Surrogate-model predictions

yttrium niobate (010) with a chromia(01-12) overlayer by ML-r2SCAN+rVV10 => work of interfacial separation 1.8 J/m²
niobium arsenide (101) with a LuPd(100) overlayer by ML-r2SCAN+rVV10 => work of interfacial separation 3.4 J/m²
ditantalum boride (001) with an indium(101) overlayer by ML-r2SCAN+rVV10 => work of interfacial separation 2.7 J/m²
calcium zirconate (001) with a thorium monotelluride (100) overlayer by ML-r2SCAN+rVV10 (remark: this method failed a lab check: work of separation) => work of interfacial separation 2.1 J/m²